Machine-learning estimates, not calculations

formula	case	theory	remark	result
rhombohedral LaAlO3	nearest-neighbour pair of one Lu atom in place of a host La atom and interstitial C	surrogate HSE06	shallow levels aren't counted	E(0/-1) − E_VBM 3.86 eV
orthorhombic YF3	I on the F site paired with a F vacancy, q = +3	ML-HSE06	-	migration enthalpy 1.57 eV